Surrogate-model predictions

tetragonal TiGa3 (001) grown on hexagonal Ti5Si3 (0001) by ML-predicted r²SCAN+rVV10 → work of separation 3.14 J/m²
cubic LiZn (100) grown on hexagonal Tc (10-11) by ML-predicted r²SCAN+rVV10 → work of separation 3.15 J/m²
Ca (001) on a β-silicon nitride-structured Si3N4 (0001) substrate by ML-predicted r²SCAN+rVV10 (remark: this method failed its lab check) → work of separation 2.24 J/m²
rhombohedral NaHF2 (01-12) grown on chalcopyrite CuAlTe2 (110) by ML-predicted r²SCAN+rVV10 → work of separation 0.4 J/m²